Learned estimates of DFT results (not simulated directly)

ML-DFT (r2SCAN) run on Th2COS [I-4m2] finished: bulk modulus B = 124 GPa
ML-r²SCAN+rVV10 run on Ag2Sb2BrClF14 [P-6m2] finished: G = 8.1 GPa
ML-DFT (r2SCAN) run on ZnCu2YF8 [P-1] finished: formation enthalpy = -2.74 eV atom⁻¹
an ML model of a dielectric-dependent hybrid + spin-orbit coupling run on interface of β-(AlxGa1−x)2O3 (x = 0.375) with β-AlxIn1−xGaO3 (x = 0.5), strained to β-Al0.5Ga1.5O3 (010) (remark: this method failed a lab check) finished: VBM of β-Al0.75Ga1.25O3 relative to β-Al0.5In0.5GaO3 = -0.24 eV
ML-r²SCAN0 run on GaCu2HoSr2O7 [Ima2] (remark: 4f levels left out) finished: estimated energy band gap = 3.41 eV
ML-G0W0 with spin-orbit coupling run on Hg3Mg4Ca2S9 [Pm] finished: estimated energy band gap = 2.84 eV
ML-r²SCAN on a learned potential's paths run on LaNbSn2 [I4/mmm], La migration by the interstitial mechanism, path: the easiest finished: migration barrier E_m = 0.50 eV
ML-DFT (r2SCAN) run on NiTiTeO6 [P321], temperature: 300 finished: isotopically pure average lattice thermal conductivity at room temperature (r2SCAN, BTE) = 7.6 W/mK